Estimated by a model fitted to DFT

Crystal	Space group	System	Theory	Result
4H-carborundum	-	diffusion of Si-site vanadium via Si vacancies, q=+1	ML-estimated HSE06	migration barrier 6.04 eV
zinc-blende GaP	-	Mg on Ga's site next to Sb on Ga's site	ML-predicted HSE06	binding energy (positive if they attract) (Fermi level at the conduction band's bottom) 0.14 eV
InGaZnO4	P2/m	Be on In's site next to Nb on Zn's site, an ordered alloy	estimated HSE06	binding energy at E_F = mid-gap 1.21 eV
HfO2	Pca21	Be_i-Fe_i complex	ML-HSE06	fixed-charge binding energy (q = +5) -0.92 eV